A machine-learned model estimated all of the following values to approximate the stated functional; they are not calculations or measurements. Some random noise has been added.

In the case of a vacancy of Zn next to Ni on Zn's site in ZnTe (F-43m), the binding energy Eb (neutral defects, energy released on pairing) from estimated HSE06 hybrid DFT is 1.19 eV.
The estimated HSE06 hybrid DFT result for the binding energy Eb (neutral pair from neutral constituents, energy released on pairing) of a nearest-neighbor Hᵢ–Ta_{Si} pair in Si-I is 1.8 eV.
The E$_{b}$ (positive means attraction) for neutral defects obtained with estimated HSE06 hybrid DFT for substitutional palladium on the gallium site next to a cobalt interstitial (Pd$_\text{Ga}$–Co$_\text{i}$) in CuAu-type GaInAs$_{2}$ (an ordered alloy) is 1.1 eV.
The estimated HSE06 hybrid DFT number for the neutral-interstitial binding energy of Zr at an interstitial site held at a cluster of four C substituted next to a vacancy in Si is 5.6 eV.
The short answer is that the estimated r2SCAN meta-GGA segregation energy (minimum dopant energy over interface sites minus its energy within the semiconductor) for an interstitial Mn atom at the junction of amorphous Dy2O3 and SiGe(100) (remark: an idealized interface; a learned potential made the glass) is -4.6 eV.
The short answer is that the estimated r2SCAN meta-GGA interfacial dopant segregation energy for P on a host lattice site sitting between the TiAl (L10) film and the SiGe(110) surface (remark: an idealized interface) is about -1.13 eV.
The estimated HSE06 hybrid DFT value of the complex binding energy (neutral pair from neutral constituents, isolated defects minus complex) for the silver–ruthenium complex (Ag_i–Ru_i) in α-Ge is 0.68 eV.
